Estimates, from a fitted model

Columns: ML-estimated atomic volume [Å^3]; ML-estimated formation enthalpy [eV/atom]
Ho4Ge1.96Se0.04S3O7 is 14.94, -2.86
MnPF6 is 14.07, -2.77
ClH9PdPt3SeTe is 12.87, -0.21
Cl2FeH10N2O4 is 9.98, -0.86
AsKMo2O9 (P2_12_12_1, no. 19) is 14.78, -1.90
Al2Cl7FeO4Si4 is 22.7, -1.86
NbRb3S4 is 32.2, -1.40
C2CeHfSi2 is 15.21, -0.66
Ba3Ho2S5Cl2 is 28.0, -2.50
Ca4O6Pd is 12.68, -2.60
AgAsPbSe3 (P2_1/c, no. 14) is 25.3, -0.25
CoO6SbSr2 is 12.24, -2.36
C2CuH6NS10Se6 is 19.19, -0.05
Bi2Cd4F3 is 21.1, -1.16
H8C4SeCl2O3 (C2/c, no. 15) is 11.62, -0.45
TlH2C6S4Cl4N2 is 18.24, -0.06
La2Mn2O7 is 11.84, -2.90
Sr5Eu8Zn4O21 is 13.93, -3.03
AgBaHO7Ta2 is 12.95, -2.57
Na2LiBO3 is 10.75, -2.33
C7Nb2TiYb2 is 11.70, -0.50
C6CoN6Sn2 is 16.32, 0.28
F2H6OSSi2Sn (P-1, no. 2) is 14.61, -0.95
La2BrON3 is 18.13, -1.88